Machine-learning estimates, not calculations

Task: estimate the estimated r2SCAN+rVV10 result for a hexagonal BaAgP(10-10)/GaSe(0001) (P6<sub>3</sub>/mmc) stack.
Answer: ideal work of separation 0.33 J/m2